Output of a DFT surrogate for known or invented materials:

According to ML-r²SCAN+rVV10, Na2Sr3Ca3PoS6 (R-3m) has a m_e*[001] of 0.67 m₀. At the ML-r²SCAN+U level, rhombohedral SrNi3(TiO3)4 (#155) shows a m_e*[001] of 3.8 m₀. According to ML-r²SCAN+rVV10, monoclinic Sr2B7H16Cl2O6 (#13) has a m_e*[001] of 0.93 m₀. According to ML-r2SCAN, Li2Tb2AsO6 (Fddd) has a m_e*[001] of 1.92 m₀. At the ML-r2SCAN level, rhombohedral SrZn3Br4F4 (#148) shows a m_e*[001] of 0.44 m₀. At the ML-r2SCAN level, orthorhombic Na3La2(BS3)3 (#38) shows a m_e*[001] of 1.84 m₀. At the ML-r²SCAN+rVV10 level, rhombohedral AgSAt (#166) shows a m_e*[001] of 0.43 m₀. At the ML-r²SCAN+rVV10 level, rhombohedral YSeAt (#166) shows a m_e*[001] of 2.50 m₀. At the ML-r2SCAN level, tetragonal Cs2AuF4 (#123) shows a m_e*[001] of 20.9 m₀. At the ML-r2SCAN level, Sc6TeO12 (R-3) shows a m_e*[001] of 3.1 m₀. At the ML-r2SCAN level, tetragonal BaSF (#121) shows a m_e*[001] of 1.48 m₀. At the ML-r2SCAN level, Rb7In3Te3As2O22 (I4/m) shows a m_e*[001] of 0.36 m₀. At the ML-r2SCAN level, rhombohedral BaGeF4 (#166) shows a m_e*[001] of 1.86 m₀. At the ML-r2SCAN level, Y4US10 (I4/m) shows a m_e*[001] of 8.5 m₀. According to ML-r²SCAN+rVV10, triclinic Ca3Eu3Ge2Te4S4 (#1) has a m_e*[001] of 0.76 m₀. According to ML-r²SCAN+U+rVV10, PbCdZnCl6 (P-31c) has a m_e*[001] of 0.83 m₀.